compound	symmetry	theory	intensity of the strongest IR band [km/mol]
Ag10Ni9Mg6Br16Cl24	C2/m	ML-r²SCAN+U and HSE06	927
Sc2Te3O12	Pbcn	ML-r²SCAN	2224
Ni3(PO4)2	P-1	ML-r²SCAN and HSE06	1630
CaLiSb	Pnma	ML-r²SCAN+rVV10 and r²SCAN	217
Ba2ThS6	P42/nmc	ML-r²SCAN+rVV10 and r²SCAN	955
CH3CoK3O7P2	P21/m	ML-r²SCAN+rVV10 and HSE06	1355
IrCoLaO6	P312	ML-r²SCAN+U and HSE06	3565
NH4BePS4	Pna21	ML-r²SCAN	1354
scandium tantalate (ScTaO4)	C2/c	ML-r²SCAN	1317
CdHfB2O6	R-3	ML-r²SCAN	6759
sodium astatide (NaAt)	Fm-3m	ML-r²SCAN	165
Na3YTi3O9	Ama2	ML-r²SCAN	3724
double perovskite Sc2MnNiO6	-	ML-r²SCAN+U and HSE06	1343
SnSr6O8	Fm-3m	ML-r²SCAN	4383
BaNi2P2O8	P-3	ML-r²SCAN+U and HSE06	3971
LaAl2TeMoO9	P-1	ML-r²SCAN+U and HSE06	1852
CaCuNiF6	P42nm	ML-r²SCAN+U and HSE06	667
In2Mg3Ce3N8	C2	ML-r²SCAN	4329
CsIn4As3Se2	P42/mmc	ML-r²SCAN	699
thorium pyrophosphate (ThP2O7)	P-1	ML-r²SCAN	2052
Cu3Ca2O5	Cmmm	ML-PBEsol+U	1510
Nb2BeO5	Cmcm	ML-PBEsol+U	2241
MnNiO3	R3c	ML-r²SCAN+U and HSE06	1579
CrMg4Dy3F23	P-1	ML-r²SCAN+U and HSE06	1304